Task: estimate the ML-r2SCAN+rVV10 result for Mg(0001) in contact with Sc-terminated aluminium diboride-type ScB2(11−21) (remark: this method failed a lab check).
Answer: Young–Dupré contact angle 6 °

Q: What does ML-r²SCAN give for ZrPd2Zn (Fm-3m)?
A: The spectral reflectance R(λ) at 550 nm is 33 %.

Task: estimate the ML-r2SCAN shifted to the HSE06 gap result for V2MoO4(SeO3)2 (Pnma).
Answer: real refractive index (589 nm) 2.2

Q: What does ML-r2SCAN+rVV10 give for YGeAuF9 (P21) (at 300 K)?
A: The ρc_v is 2.5 MJ/(m³ K).

Task: estimate the ML-r2SCAN+rVV10 result for the InSe(0001) [P63/mmc]/trigonal SiO2(10-10) interface, fit 2.
Answer: interfacial dipole energy -1.6 eV

Task: estimate the ML-r²SCAN result for Rh3Al4 (R-3m).
Answer: imaginary part of the dielectric function at 633 nm 16

Q: What does ML-r²SCAN give for DyTa6Te8 (R-3)?
A: The Fermi-level density of states is 0.41 per eV per atom.

Q: What does ML-r²SCAN give for Ni4Ga2Ge5 (R-3m)?
A: The ρλ is 13 ×10⁻¹⁶ Ω m².